| Formula | Space group | System | Method | Median free path (heat carriers) [nm] |
|---|---|---|---|---|
| Ag2FeSiSe4 | P1 | at 300 K | ML-r²SCAN | 13.9 |
| Ca2ScSbO6 | P-1 | absolute temperature 300 K | ML-r²SCAN | 33.5 |
| CsLi2LaP2 | P-3m1 | at 300 K | ML-r²SCAN | 20.6 |
| Ca4HfN4 | P-1 | at 300 K | ML-r²SCAN | 46 |
| HoTaO4 | C2/c | absolute temperature 300 K | ML-r²SCAN | 24.1 |
| Sr6OSe5 | C2/m | absolute temperature 300 K | ML-r2SCAN+rVV10 | 26.9 |
| TiZnRhGa | F-43m | absolute temperature 300 K | ML-r²SCAN | 8.6 |
| Rb2RuO3 | Cmce | absolute temperature 300 K | ML-r2SCAN+U | 8.4 |
| ThHf7O16 | P-1 | absolute temperature 300 K | ML-r²SCAN | 49 |
| In(SeO4)F | P-1 | absolute temperature 300 K | ML-r²SCAN | 13.3 |
| TeSc2S4 | C2/m | at 300 K | ML-r²SCAN | 25.9 |
| Be4Zn6TeSe9 | Pmmm | at 300 K | ML-r²SCAN | 119 |
| Li3NbO3 | Pm | at 300 K | ML-r²SCAN | 30.1 |
| Mn2TiGe4O12 | P4/nbm | absolute temperature 300 K | ML-r2SCAN+U | 32.7 |
| BaMgSe2 | Pnma | absolute temperature 300 K | ML-r2SCAN+rVV10 | 8.9 |
| C14H12O6S3 | C2/c | at 300 K | ML-r²SCAN | 10.9 |
| Ag2InGaO4 | P-3m1 | at 300 K | ML-r²SCAN | 39 |
| ZnF3 | P321 | at 300 K | ML-r²SCAN | 13.2 |
| C18H20N2 | P21/c | at 300 K | ML-r²SCAN | 10.9 |
| KNd2IrSe6 | P21/c | absolute temperature 300 K | ML-r²SCAN | 17.1 |
| MgZrAs2Se6 | P-3m1 | absolute temperature 300 K | ML-r2SCAN+rVV10 | 17.7 |
| Ba3CeMgSbAs3 | P21/m | absolute temperature 300 K | ML-r2SCAN+rVV10 | 30.6 |
| K2NaBP2 | C2/m | at 300 K | ML-r2SCAN+rVV10 | 9.0 |
| CaZnCr2O8 | P-62c | at 300 K | ML-r²SCAN | 7.7 |